Ta2MoS6 homobilayer; ML-r2SCAN+rVV10 (remark: this method failed a lab check); separation work 0.368 J/m^2
PbF4 homobilayer; ML-r2SCAN+rVV10 (remark: this method failed a lab check); separation work 0.437 J/m^2
FeGeTe3 homobilayer; ML-r2SCAN+rVV10 (remark: this method failed a lab check); separation work 0.306 J/m^2
InGaS3 homobilayer; ML-r2SCAN+rVV10 (remark: this method failed a lab check); separation work 0.259 J/m^2